ML-r²SCAN predicts that orthorhombic La2AuZn in Cmmm has an unscreened plasma frequency of 4.10 eV.
ML-r²SCAN gives tetragonal MgHf2Ga9 in P4/mmm an unscreened plasma frequency of 6.17 eV.
ML-r²SCAN predicts that monoclinic Fe2Ni8Sn in C2/m has an unscreened plasma frequency of 4.80 eV.
ML-r²SCAN predicts that orthorhombic Sr2Ca2AlZnPd2 in Amm2 has an unscreened plasma frequency of 3.37 eV.
ML-r²SCAN gives Y6Ru5Ga in Immm an unscreened plasma frequency of 4.27 eV.
ML-r²SCAN gives Mg4IrBa in C2/c an unscreened plasma frequency of 2.93 eV.
ML-r²SCAN gives tetragonal Ti3Rh2Au2 in I4/mmm an unscreened plasma frequency of 3.33 eV.
ML-r²SCAN predicts that Ca5MgPt in Pma2 has an unscreened plasma frequency of 2.64 eV.
ML-r²SCAN gives orthorhombic Y4C2O in Imma an unscreened plasma frequency of 2.22 eV.
ML-r²SCAN predicts that tetragonal CoNi2Pt9 in P4/mmm has an unscreened plasma frequency of 5.60 eV.
ML-r²SCAN+rVV10 gives triclinic Cu2Te3As3Pt in P1 an unscreened plasma frequency of 2.97 eV.
ML-r²SCAN predicts that tetragonal Sr2CaZn in P4/mmm has an unscreened plasma frequency of 3.75 eV.
ML-r²SCAN gives Nb2GaFe3 in R-3m an unscreened plasma frequency of 2.51 eV.
ML-r²SCAN predicts that monoclinic Ba4AgTl in C2/c has an unscreened plasma frequency of 1.56 eV.
ML-r²SCAN gives hexagonal Mn7Ge4 in P-6m2 an unscreened plasma frequency of 2.82 eV.
ML-r²SCAN gives trigonal Zr3Sc8Te2 in P3m1 an unscreened plasma frequency of 1.40 eV.